Ag$_{6}$TeSe$_{2}$ in #12 | ML-r2SCAN+rVV10 | Debye characteristic temperature: 139 K
LaCu$_{4}$Si$_{2}$ in #65 | ML-r2SCAN meta-GGA | Debye characteristic temperature: 405 K
Sb$_{8}$H$_{8}$AuNO$_{9}$ in #2 | ML-r2SCAN+rVV10 | Debye characteristic temperature: 201 K
Sr3Mg4Au4 in Immm | ML-r2SCAN meta-GGA | Debye characteristic temperature: 194 K
WSb$_{2}$ in #12 | ML-r2SCAN meta-GGA | Debye characteristic temperature: 299 K
RuAs in #12 | ML-r2SCAN meta-GGA | Debye characteristic temperature: 386 K
Bi$_{16}$Sb$_{3}$Se$_{16}$ in #65 | ML-r2SCAN+rVV10 | Debye characteristic temperature: 149 K
Ho4TaGa12 in Im-3m | ML-r2SCAN meta-GGA | Debye characteristic temperature: 299 K
NbZn$_{3}$Mg$_{3}$ in #166 | ML-r2SCAN meta-GGA | Debye characteristic temperature: 397 K
SrCd(SeO$_{4}$)$_{2}$ in #148 | ML-r2SCAN+U | Debye characteristic temperature: 307 K
NaMg$_{2}$TcN$_{4}$ in #31 | ML-r2SCAN meta-GGA | Debye characteristic temperature: 486 K
Hf4GaSiC2 in P-6m2 | ML-r2SCAN meta-GGA | Debye characteristic temperature: 417 K
Sc6Sb3P2Se in C2/m | ML-r2SCAN meta-GGA | Debye characteristic temperature: 387 K
LaSbCu in #51 | ML-r2SCAN meta-GGA | Debye characteristic temperature: 272 K
Ti$_{3}$WMo$_{2}$B$_{4}$ in #6 | ML-r2SCAN meta-GGA | Debye characteristic temperature: 713 K
Y$_{5}$Zn$_{2}$Ni$_{4}$Sn$_{2}$Pt$_{12}$ in #99 | ML-r2SCAN meta-GGA | Debye characteristic temperature: 273 K
AgAuSe$_{2}$S$_{2}$ in #11 | ML-r2SCAN meta-GGA | Debye characteristic temperature: 195 K
La$_{2}$TiGaFe in #59 | ML-r2SCAN meta-GGA | Debye characteristic temperature: 222 K
Mg$_{4}$IrAu$_{2}$ in #166 | ML-r2SCAN meta-GGA | Debye characteristic temperature: 263 K
Ba$_{3}$Ti$_{2}$B$_{3}$ in #107 | ML-r2SCAN meta-GGA | Debye characteristic temperature: 225 K
MgAl$_{2}$ in #194 | ML-r2SCAN meta-GGA | Debye characteristic temperature: 432 K
Zr$_{3}$Hf$_{2}$Sb$_{3}$ in #189 | ML-r2SCAN meta-GGA | Debye characteristic temperature: 257 K
TaCu3Al2 in Fmm2 | ML-r2SCAN meta-GGA | Debye characteristic temperature: 404 K
La$_{3}$In$_{2}$Ge$_{2}$ in #71 | ML-r2SCAN meta-GGA | Debye characteristic temperature: 259 K
CdBiSb in P3m1 | ML-r2SCAN+rVV10 | Debye characteristic temperature: 151 K
CaLaYSnO$_{6}$ in #7 | ML-r2SCAN+U | Debye characteristic temperature: 484 K
Ba$_{2}$MgIn$_{3}$Sn$_{4}$ in #115 | ML-r2SCAN meta-GGA | Debye characteristic temperature: 153 K
Mn$_{8}$CrSnO$_{18}$ in #109 | ML-r2SCAN+U | Debye characteristic temperature: 637 K
BaF$_{3}$ in #204 | ML-r2SCAN meta-GGA | Debye characteristic temperature: 239 K
Zn8Ga2Th in Immm | ML-r2SCAN meta-GGA | Debye characteristic temperature: 272 K
HfMoSi in P4/nmm | ML-r2SCAN meta-GGA | Debye characteristic temperature: 373 K
BaSr$_{2}$RuO$_{5}$ in #71 | ML-r2SCAN meta-GGA | Debye characteristic temperature: 427 K